Note: every value here is a machine-learned estimate of the named method's result; none was calculated or measured. Some random noise has been added.

This section concerns the 1NN complex of Ba at a site normally held by Si with a single H interstitial in Si, whose binding energy (neutral pair relative to its separate neutral parts, positive if bound) in estimated HSE06 is 2.26 eV.
In the estimated HSE06 description of the first-neighbour pair formed by the Cr-on-Cu substitution and an extra Cl atom between lattice sites in cuprite Cu2O, the neutral-state binding energy is 2.19 eV.
Note on the Sc(0001)/CrB-type VB(111) stack with S at 8.0 atoms per nm² between the layers (remark: this method has passed no lab check, and failed one on pairs that react): work of separation after relaxation with estimated r2SCAN+rVV10 is 1.2 J/m².
Checked the estimated r2SCAN+rVV10 relaxed work of separation for an interface holding Si at 9.8 atoms per nm² between Li(110) and TaN-ended Ta2N(-12-11) (ε-Fe2N structure) (remark: this method has passed no lab check, and failed one on pairs that react) and got about 2.2 J/m2.
With estimated HSE06, the defect-defect binding energy for a pair of adjacent defects in polar orthorhombic HfO2 comprising an extra Ni atom between lattice sites and an extra Al atom between lattice sites (remark: all defects neutral) is -0.4 eV.
The estimated r2SCAN prediction for the bulk-to-interface segregation energy of substitutional As located at the Ge(110)/ZrC boundary (remark: an idealized interface) is -1.5 eV.
The estimated r2SCAN prediction for the segregation energy (final minus initial energy as the dopant leaves the semiconductor interior for the best interface site) of a single Au interstitial placed at the EuSi2-on-SiGe(001) interface (remark: an idealized interface) is -2.7 eV.
With exchange and correlation described by estimated HSE06, the pairwise binding energy for wurtzite ZnO containing Sb at a site normally held by O and the Sc interstitial as nearest neighbours (remark: all defects neutral) is about 1.74 eV.
The estimated HSE06 number for the total complex binding energy (summed formation energies of the neutral constituents minus that of the neutral cluster) of a vacancy with three P on neighbouring lattice sites in Si (Fd-3m) is 5.2 eV.
